Estimates, from a fitted model

Columns: ML-estimated fundamental gap [electronvolts]; ML-estimated atomic volume [Å³]
Rb3Ta2NaS12 is 2.29 26.2
K3Bi2Cl9 is 3.07 30.4
LuAgS2 is 2.56 21.7
Rb4HfV2Mo2O15 is 2.87 17.45
ScH1.32O0.68 [Fm-3m] is 2.40 9.47
Mn0.94Ni0.06Br2 is 4.42 27.3
Sc1.63Yb0.37Si2O7 [C2/m] is 4.44 11.84
Zn0.11Cd2.89P2 is 0.73 23.1
Sr7Sb6OsO24 is 2.72 13.43
Ir0.99Pd0.01Sb3 is 0.31 24.7
CuC7I3 is 1.93 22.4
Zn0.63Be2.37P2 is 1.55 13.52
RbDyZnS3 is 3.27 25.4
Mg0.9Sn0.1GeP2 is 1.98 22.0
Bi12SnS12Cl9F5 is 1.80 23.6
Cd0.1Zn0.9Se is 2.52 23.3
KNb0.99V0.01Se2O7 is 3.92 15.58
TbAlZnO4 is 4.82 11.77
CeAgS2 is 1.70 22.6
NaYbGe1.8Si0.2O6 is 4.04 12.61
BaBe0.8Zn0.2SiO4 is 6.66 13.04
Zr1.86Cu0.7Ag0.3S4 is 1.21 20.7
NaIn0.96Fe0.04O2 is 3.29 12.17
Rb1.7Cs0.3TeBr6 is 2.08 35.4